CaMgSbF(1 0 1) surface in P4/nmm by ML-r2SCAN meta-GGA => estimated E_gap at the surface 0.83 eV